Surrogate-model predictions

P63mc CdS(11-20) on I4/mmm Sr4As2O(001); ML-r2SCAN+rVV10; ideal work of separation: 1.17 J/m^2
BaWO₄(001)/PrOCl(001); ML-r2SCAN+rVV10; ideal work of separation: 0.83 J/m^2
Pt(110)/KMgH₃(110); ML-r2SCAN+rVV10 (remark: this method failed a lab check: work of separation); ideal work of separation: 2.47 J/m^2
Cr₅B₃(001)/PtIn₂(111); ML-r2SCAN+rVV10; ideal work of separation: 3.07 J/m^2
LiPd(0001)/ScNiBi(110); ML-r2SCAN+rVV10 (remark: this method failed a lab check: work of separation); ideal work of separation: 2.32 J/m^2
TaN(112̄0) (P6̄m2)/LaPd₃(111); ML-r2SCAN+rVV10; ideal work of separation: 3.42 J/m^2
rhombohedral LaAlO₃(011̄2)/KF(100); ML-r2SCAN+rVV10; ideal work of separation: 0.64 J/m^2
Ta₂Te₃(201̄)/Al(100); ML-r2SCAN+rVV10; ideal work of separation: 0.48 J/m^2
Fm-3m ScSb(100) on Pm-3m ScPt3(111); ML-r2SCAN+rVV10; ideal work of separation: 2.39 J/m^2
InAs(111)A/hexagonal BN(0001); ML-r2SCAN+rVV10; ideal work of separation: 0.35 J/m^2
Fm-3m ScSb(100) on Pnnm OsSb2(110); ML-r2SCAN+rVV10 (remark: this method failed a lab check: work of separation); ideal work of separation: 0.84 J/m^2
TiN(100)/Pb(100); ML-r2SCAN+rVV10; ideal work of separation: 0.78 J/m^2
In(101)/Co₂MnGe(111); ML-r2SCAN+rVV10; ideal work of separation: 2.96 J/m^2
TiH₂(101)/IrF₃(011̄2); ML-r2SCAN+rVV10 (remark: this method failed a lab check: work of separation); ideal work of separation: 2.26 J/m^2
Fddd TiSi2(001) on Fm-3m KH(100); ML-r2SCAN+rVV10 (remark: this method failed a lab check: work of separation); ideal work of separation: 0.94 J/m^2
LuRh₂(100)/HoN(100); ML-r2SCAN+rVV10 (remark: this method failed a lab check: work of separation); ideal work of separation: 2.22 J/m^2
Pnma Sr2Sn(100) on Pmc21 AlGaN2(100) [wurtzite (11-20)]; ML-r2SCAN+rVV10; ideal work of separation: 1.25 J/m^2
rock-salt NbN(100)/Mo₂N(101); ML-r2SCAN+rVV10; ideal work of separation: 3.69 J/m^2
Pnma Pd3B(110) on Fm-3m NaH(100); ML-r2SCAN+rVV10 (remark: this method failed a lab check: work of separation); ideal work of separation: 1.35 J/m^2
Co₂MnSi(110)/CaF₂(110); ML-r2SCAN+rVV10 (remark: this method failed a lab check: work of separation); ideal work of separation: 0.74 J/m^2
Nb₃Sn(110)/Ca₂GeO₄(010); ML-r2SCAN+rVV10 (remark: this method failed a lab check: work of separation); ideal work of separation: 1.45 J/m^2
ThOS(001)/Rh₂S₃(010); ML-r2SCAN+rVV10; ideal work of separation: 0.59 J/m^2
LaRh(010)/AlInN₂(100) [wurtzite (11-20)]; ML-r2SCAN+rVV10 (remark: this method failed a lab check: work of separation); ideal work of separation: 2.41 J/m^2
NaH(100)/SrTiO₃(100); ML-r2SCAN+rVV10; ideal work of separation: 1.01 J/m^2